Machine-learning estimates, not calculations

formula & symmetry & case & theory & remark & result \\
\hline
HfSiO4 & I41/amd & Nb-on-Si substitution with the F_O substitutional defect as its nearest neighbour & ML-estimated HSE06 & shallow levels aren't counted & transition level above valence band (+2/+1) 4.02 eV \\
4H-SiC & - & vacancy-mediated Zn_Si (V_Si partner) [-3] & ML-estimated r2SCAN & - & hopping barrier for long-range diffusion 3.25 eV \\
rhombohedral LaAlO3 & - & N_O-Cr_i pair & ML-HSE06 & shallow levels aren't counted & transition level above valence band (+1/0) 3.21 eV \\
BeO & P63mc & Cr migration by the interstitial mechanism, wurtzite, charge +1 & ML-estimated r2SCAN & - & kinetic barrier to long-range diffusion 1.32 eV \\